These calculated values have been blurred a little, so none is exact

With approximate HSE06, we obtain for the first-neighbour pair formed by an empty O lattice site and Sr occupying one Hf site in monoclinic HfO2 (remark: the host may rearrange around Sr_Hf–v_O(+2); a lower state of Sr_Hf–v_O(+2) may be missing; the host may rearrange around Sr_Hf(0)) an energy released by the reaction Sr_Hf(0) + v_O(+2) → Sr_Hf–v_O(+2) of 0.83 eV.
With approximate r2SCAN, we obtain for Cl_O + V_O complex carrying total charge +3 in GeO2 (space group P42/mnm) (rutile) (remark: The guest and the vacancy have formal charges of one sign, so they may repel, and be kept together only by the definition) a migration barrier (in all three dimensions) of 1.99 eV.